Estimated by a model fitted to DFT

Formula	Symmetry	System	Theory	Result
diamond-cubic Ge	Fd-3m	Sb_Ge substitution next to a Cl_i interstitial	estimated HSE06	E_B (neutral) 0.34 eV
c-In2O3	-	P on the In sublattice as a nearest neighbour of one Sc atom in place of a host In atom	surrogate HSE06	binding energy evaluated at mid-gap 0.31 eV
bulk 2H-WSe2	-	Hf_W-Te_Se complex	ML-HSE06	neutral binding energy 0.13 eV
3C-SiC	-	interstitial Cl next to interstitial Cu	estimated HSE06	complex binding energy for total charge 0 1.17 eV
o-HfO2	Pca21	B on Hf's site next to Mg on Hf's site	ML-predicted HSE06	neutral binding energy 1.63 eV
HfZrO4	Pc	Mg_Hf substitutional defect and a single Na atom replacing Hf side by side, an ordered alloy	surrogate HSE06	complex binding energy with E_F at the conduction band's bottom -0.79 eV
rhombohedral LaAlO3	-	Ga_Al-Cl_i complex	surrogate HSE06	energy released by the reaction Ga_Al(0) + Cl_i(+1) → Ga_Al–Cl_i(+1) 0.18 eV
monoclinic Ga2O3	-	tellurium replacing an oxygen atom beside hafnium on the gallium site	ML-predicted HSE06	energy lowering upon pairing, Hf_Ga(+1) + Te_O(0) → Hf_Ga–Te_O(+1) -0.25 eV
wurtzite GaN	-	nearest-neighbor pair of P replacing a N atom and a Ga_N substitution	estimated HSE06	binding energy (positive if they attract) (Ga_N(+2) + P_N(0) → Ga_N–P_N(+2)) 0.84 eV
zinc-blende ZnTe	-	substitutional Ca on the Zn site and the C interstitial side by side	ML-predicted HSE06	binding energy for Ca_Zn(0) + C_i(+2) → Ca_Zn–C_i(+2) 0.38 eV
hafnon, HfSiO4	-	Ga_O substitution paired with a hydrogen interstitial	ML-predicted HSE06	complex binding energy for total charge +4 -0.46 eV
orthorhombic Si2N2O	-	nearest-neighbor pair of an iron interstitial and a Cu_i interstitial	ML-predicted HSE06	binding energy (positive if they attract) (Cu_i(+2) + Fe_i(+1) → Cu_i–Fe_i(+3)) -1.07 eV
α-Al2O3	-	single Li atom replacing Al in the first coordination shell of an extra Na atom between lattice sites	ML-predicted HSE06	binding energy (positive if they attract) (between neutral defects) 7.92 eV
w-AlN	-	nearest-neighbor pair of an extra, interstitial Cl atom and a Hf atom occupying an Al site	estimated HSE06	binding energy (positive if they attract) (Hf_Al(+1) + Cl_i(0) → Hf_Al–Cl_i(+1)) 0.63 eV
InGaZnO4	P2/m	Al replacing an In atom paired with Ga substituting for Zn, an ordered alloy	ML-predicted HSE06	fixed-charge binding energy for Al_In(0) + Ga_Zn(+1) → Al_In–Ga_Zn(+1) 0.04 eV
rock-salt MgO	-	first-neighbour pair formed by Se at a site normally held by O and one B atom in place of a host Mg atom	ML-predicted HSE06	reaction energy gain for B_Mg(+1) + Se_O(+3) → B_Mg–Se_O(+4) 1.24 eV